# ML estimates (not simulated directly)

ML-r²SCAN+rVV10 run on trigonal BaMg2Bi2(0001)/monoclinic yttrium orthosilicate (11-1) interface (remark: this method failed a lab check) finished: work of separation per unit area = 1.2 J/m²
ML-r²SCAN+rVV10 run on B9H9ClAgO5 (P-1) finished: hole effective mass = 8 mₑ
ML-r²SCAN+rVV10 run on potassium copper protactinium telluride KCuPaTe3 (Cmcm), (111) face finished: ionization potential = 3.9 eV
ML-r²SCAN+U and HSE06 run on calcium cobalt manganese oxide CaCo2Mn2O8 (Imm2) finished: static k value = 12
ML-r2SCAN run on MgZn4S5 (I-4), (210) surface finished: surface energy γ = 0.6 J/m²
ML-r²SCAN, from the Fermi surface run on LuScCN (P3m1) finished: mean plasma energy ħω_p = 4.2 eV
ML-r²SCAN+rVV10 with HSE06 band edges run on tetragonal Ca4Sb2O(001) with a tetragonal copper cadmium germanium selenide (001) overlayer finished: valence band offset (Cu2CdGeSe4 relative to Ca4Sb2O) = -0.7 eV
ML-r²SCAN with HSE06's shift run on amorphous As17Si14Te46Se23 (remark: a learned potential made the glass; this method failed a lab check) finished: estimated Tauc band gap = 1.0 eV
ML-r²SCAN+rVV10 with HSE06 band edges run on Zr(0001) on Hf-ended SrHfO3(010) (orthorhombic perovskite structure) finished: n-type barrier height = 1.5 eV
ML-r2SCAN run on Ti4GaSi3B10 (Pmmm) finished: formation energy = -0.6 eV per atom
ML-r²SCAN+rVV10 run on Li6Y3GaBi4Se14 (P-1) finished: compression modulus = 44 GPa
ML-r²SCAN+rVV10 run on amorphous La54Hf46 oxynitride with 8% N (remark: a learned potential made the glass) finished: E-modulus = 100 GPa
ML-HSE06 with spin–orbit coupling run on In0.1875Al0.6875Ga0.125P/aluminum phosphide interface, coherently strained to (001)-oriented GaAs (remark: this method failed a lab check) finished: conduction band offset (AlP relative to In0.1875Al0.6875Ga0.125P) = -0.2 eV
ML-r²SCAN+rVV10 run on Cu3Au(111) on TiO2(101) (rutile structure) (remark: this method failed a lab check) finished: interface separation energy = 0.9 J/m²
ML-HSE06 run on barium lanthanum palladium oxide BaLa2PdO5 (P4/mbm) finished: high-frequency dielectric constant = 4.8
ML-r2SCAN run on bismuth scandium ruthenium oxide Bi15Sc16RuO48 (R3) finished: G = 47 GPa
ML-r²SCAN+rVV10 run on 2L-MnBiS3 (remark: this method failed a lab check) finished: separation energy per unit area = 0.38 J/m²
ML-r2SCAN run on intermetallic Mg3CuAg4 (I4/mmm) finished: ħω_p = 8.1 eV
ML-r2SCAN run on amorphous Si70Sc30 oxynitride with 40% N (remark: a learned potential made the glass) finished: energy of formation = -2.3 eV per atom
ML-HSE06 with spin–orbit coupling run on In0.3125Ga0.6875As/In0.375Al0.625As0.6875Sb0.3125 interface, coherently strained to (110)-oriented AlP (remark: this method failed a lab check) finished: valence band offset (In0.3125Ga0.6875As relative to In0.375Al0.625As0.6875Sb0.3125) = -0.2 eV
ML-r²SCAN with HSE06 band edges run on Er5Si3 contact to silicon(110) (remark: this method failed a lab check; 4f levels left out) finished: n-type barrier height = 0.4 eV
ML-r²SCAN+U run on cobalt gold fluoride CoAuF6 (R-3) finished: formation energy = -1.6 eV per atom
ML-r2SCAN run on lithium molybdenum oxide Li2Mo2O7 (R-3c) finished: formation energy = -2.2 eV per atom
ML-r2SCAN run on FeCrO2(OH)2 (0001) (R3m), from the bulk band edges finished: ionization potential = 3.9 eV
ML-r2SCAN run on RaTiO3 (Pm-3m), (310) surface, from the bulk band edges finished: ionization potential = 5.6 eV
ML-HSE06 with spin–orbit coupling run on In0.25Ga0.75As0.1875Sb0.8125/germanium interface, coherently strained to (001)-oriented GaSb (remark: this method failed a lab check) finished: valence band offset (In0.25Ga0.75As0.1875Sb0.8125 relative to Ge) = -0.2 eV
ML-r2SCAN run on crystalline WZr on amorphous HfSiO4 (remark: a learned potential made the glass) finished: unrelaxed work of separation = 2.8 J/m²
ML-r2SCAN run on potassium sodium bromide KNaBr2 (R-3m), (01-15) face finished: surface energy γ = 0.2 J/m²
ML-r²SCAN with HSE06 band edges run on aluminum nitride AlN (P63mc), B-on-Al substitution (B_Al), in the growth that favours it most (remark: further charges may be stable) finished: formation energy ΔE_f with the Fermi level at the center of the bandgap = 2.1 eV
ML-r2SCAN run on Zr3Pt electrode on a-Al2O3, with 7 interfacial O atoms per nm² (remark: a learned potential made the glass) finished: unrelaxed work of separation = 2.9 J/m²
ML-r²SCAN+rVV10 run on glassy In26Li36Se38 (remark: a learned potential made the glass) finished: formation energy E_f = -0.8 eV per atom
ML-HSE06 run on rubidium lead plutonium selenide Rb2PbPuSe4 (P2/m), (001) face, from the bulk band edges finished: ionization potential = 2.8 eV